Machine-learning estimates, not calculations

{"formula": "VTc(110) (Pm-3m)/Hf3AlN(001) (Cmcm)", "xc": "ML-predicted r²SCAN+rVV10", "work of separation [J/m²]": 4.3}
{"formula": "Ag2BaSnS4(001) (I222)/SrZn2P2(0001) (P-3m1)", "xc": "ML-predicted r²SCAN+rVV10", "work of separation [J/m²]": 0.6}
{"formula": "Ir4Si5(001) (P21/m)/palladium monosilicide (011) (Pnma)", "xc": "ML-predicted r²SCAN+rVV10", "work of separation [J/m²]": 3.2}
{"formula": "I4/mmm Pt2Si(100) on Fd-3m Ti2C(100)", "xc": "ML-predicted r²SCAN+rVV10", "work of separation [J/m²]": 3.4}
{"formula": "cadmium germanium arsenide (101) (I-42d)/Ba2ZnN2(110) (I4/mmm)", "xc": "ML-predicted r²SCAN+rVV10", "work of separation [J/m²]": 0.8}
{"formula": "P-62m CaP(10-10) on R-3c InF3(01-12)", "xc": "ML-predicted r²SCAN+rVV10", "work of separation [J/m²]": 2.1}
{"formula": "dinickel silicide (100) (Pnma)/LuIr2(110) (Fd-3m)", "xc": "ML-predicted r²SCAN+rVV10", "work of separation [J/m²]": 4.6}
{"formula": "nickel monosilicide (001) (Pnma)/barium hexafluoronickelate(IV) (11-20) (R-3m)", "xc": "ML-predicted r²SCAN+rVV10", "remark": "this method failed a lab check: work of separation", "work of separation [J/m²]": 2.4}